These calculated values have been blurred a little, so none is exact.

Here the change in electron Schottky barrier height for a-Co₀.₅₀Si₀.₅₀/Si (contact sample 3, dopant: P_Si, plane 4, site 1, NN: 4 Si) is given by approximate HSE06+SOC as -0.89 eV.
The approximate r2SCAN (VASP, unrelaxed) change in electron Schottky barrier height for Si₀.₅Ge₀.₅ contacted by amorphous Ti₀.₅₀(Si,Ge)0.50 with selenium substituted for germanium at site 17 of the film (adjacent to 5 Ti, 1 Ge and 3 Si, wide sample 3) is 0.08 eV.
Note on As for Ge in plane 5 (site 3, with 3 Ge and 1 Si as neighbours) at a contact of amorphous Ti0.50(Si,Ge)0.50 on Si0.5Ge0.5, sample 9: change in electron Schottky barrier height with approximate r2SCAN (Ansatz, on VASP's structure) is about -0.67 eV.
The approximate r2SCAN (Ansatz, on VASP's structure) number for the change in electron Schottky barrier height of the Al dopant occupying Si site 3 in plane 2 of an amorphous Ti₀.₅₀Si₀.₅₀ contact to Si (1 Ti and 4 Si nearest neighbors, sample 7) is 0.3 eV.
In the approximate r2SCAN (VASP, relaxed) description of a substitutional boron impurity at the a-Ti₀.₃₃(Si,Ge)0.67-on-Si₀.₅Ge₀.₅ contact (sample 4, atomic plane 4, Si site 2, first shell of 3 Ge and 1 Si), the change in electron Schottky barrier height is about 0.68 eV.
Approximate r2SCAN (VASP, unrelaxed, k points: 2) change in electron Schottky barrier height for the Ga dopant occupying Si site 4 in plane 2 of an amorphous Co₀.₅₀Si₀.₅₀ contact to Si (2 Co and 3 Si nearest neighbors, sample 1): 0.11 eV.
For a-Ti₀.₅₀Si₀.₅₀/Si (contact sample 8, dopant: Ga_Si, plane 5, site 3, NN: 4 Si), we find the approximate HSE06+SOC change in electron Schottky barrier height to be 1.3 eV.
System: S_Si in the film at the a-Ti₀.₅₀Si₀.₅₀/Si interface (sample 18, site 2, neighbors: 4 Si); functional: approximate HSE06+SOC; change in electron Schottky barrier height: about -0.88 eV.
For a-Ti₀.₃₃Si₀.₆₇/Si (contact sample 1, dopant: P_Si, plane 4, site 1, NN: 4 Si), we find the approximate r2SCAN (VASP, unrelaxed) change in electron Schottky barrier height to be about -0.65 eV.
Checked the approximate HSE06+SOC change in electron Schottky barrier height for a-Ti₀.₅₀Si₀.₅₀/Si (contact sample 23, dopant: Ga_Si, plane 2, site 1, NN: 4 Si) and got about 0.25 eV.
Entry for a-Ti₀.₅₀Si₀.₅₀/Si (contact sample 7, dopant: In_Si, plane 3, site 1, NN: 4 Si): approximate HSE06+SOC change in electron Schottky barrier height = about 0.33 eV.
